Estimates from a network trained on simulations for possibly hypothetical materials.

Calculations on La and Zr on each other's sites in ZrNi9La2 (space group R-3m) (charge: 0) with ML-r2SCAN yield an energy required to interchange two atoms on nearby lattice sites of 0.12 eV.
Calculations on a MgSb2O6(001) [P4_2/mnm]/Hf5Te4(110) [I4/m] stack with ML-r2SCAN+rVV10 (remark: this method failed a lab check) yield a W_sep of 2.69 J/m^2.
With ML-r2SCAN+rVV10 with HSE06 band edges, we obtain for Re(0001) on KCl(001) (rock salt structure) a Schottky barrier Φn of 2.78 eV.
With ML-r2SCAN, we obtain for Fe0.87Co0.07H0.06 glass (remark: a learned potential made the glass; the modulus is about 15% above a fully relaxed glass's) a Young modulus of 145 GPa.
With ML-r2SCAN+rVV10 with HSE06 band edges, we obtain for Cu2CdSnS4(103) [I-42m] on top of YGa3N4(010) [Cm] [wurtzite (11-20)] a valence-band offset (Cu2CdSnS4 minus YGa3N4) of 0.77 eV.
With ML-r2SCAN+rVV10 with HSE06 band edges, we obtain for R-3m PtCoO2(01-12) on Pnma LaScO3(001) (remark: this method failed a lab check) a Schottky barrier Φn of 3.41 eV.
Calculations on Zn2O(PO4) (space group Pnma, no. 62) with ML-r2SCAN+U and HSE06 yield a low-frequency dielectric constant of 7.7.
With ML-r2SCAN+U, we obtain for BaTi4O10·4H2O (space group P-1, no. 2) a modulus of rigidity of 29.0 GPa.
Calculations on monolayer MoS2 on Cu(111) with ML-r2SCAN+rVV10 with HSE06 band edges (remark: this method failed a lab check) yield a Schottky barrier Φn of 0.50 eV.
With ML-r2SCAN+rVV10, we obtain for Ba0.36Zr0.36Hf0.28O1.64 glass (remark: a learned potential made the glass) a Young modulus of 80 GPa.
With ML-HSE06, we obtain for the (031) surface of In4Ti3O12 (space group P-1) (from the bulk band edges) an ionisation energy of 7.95 eV.
Calculations on As0.59Sb0.07Se0.07S0.27 glass with ML-HSE06 (remark: a learned potential made the glass) yield an estimated bandgap without tail states of 1.92 eV.
Calculations on GaAs0.875Sb0.125/Zn0.0625Mg0.9375S on AlAs0.75Sb0.25(001) with ML-HSE06 + SOC (remark: this method failed a lab check) yield a conduction-band offset (Zn0.0625Mg0.9375S minus GaAs0.875Sb0.125) of 0.72 eV.
Calculations on LaRh2Sn10 (space group Cmcm, no. 63) with ML-r2SCAN yield a compression modulus of 74 GPa.
Calculations on NaBaAgSiO4 (space group C2/m, no. 12) with ML-HSE06 yield an estimated band gap of 3.60 eV.
Calculations on a (10-1) slab of Sc5HfN5 (space group C2/m, no. 12) with ML-r2SCAN yield a workfunction of 2.36 eV.
Calculations on Ti2PoBr6 (space group C2, no. 5) with ML-r2SCANh yield a low-frequency dielectric constant of 7.3.
Calculations on Al0.78Sr0.22O1.39 glass with ML-r2SCAN (remark: a learned potential made the glass) yield a formation energy per atom of -3.18 eV/atom.
With ML-r2SCAN, we obtain for the (210) surface of Mo3Ga (space group Pm-3n) a workfunction of 4.43 eV.
With ML-r2SCAN, we obtain for a dilute Bi solute in Hf (space group P63/mmc) a solution energy referenced to the solute's elemental chemical potential of -0.21 eV.
With ML-r2SCAN+rVV10, we obtain for Im-3m Mo(110) on R-3 CaSnO3(01-12) (remark: this method failed a lab check) a W_sep of 2.29 J/m^2.
With ML-r2SCAN, we obtain for SrRh2SnSi (space group I4mm, no. 107) a Drude plasma energy ħΩ_p of 3.91 eV.
Calculations on amorphous SiO2/HfO2 with an oxide layer of 75% B and 25% Li with ML-r2SCAN (remark: a learned potential made the glass; this method failed a lab check; the HfO2 is largely crystalline) yield a threshold-voltage change (ΔVTH) of -0.582 V.
Calculations on Zr0.43Hf0.35La0.22O1.89 glass with ML-r2SCAN (remark: a learned potential made the glass) yield a zero-frequency dielectric constant of 22.6.